A (111)-oriented surface of Rb₂KPaS₄ (space group P2/m) (from the bulk band edges) was studied in ML-r2SCAN+rVV10, where its ionization potential equals 4.54 eV.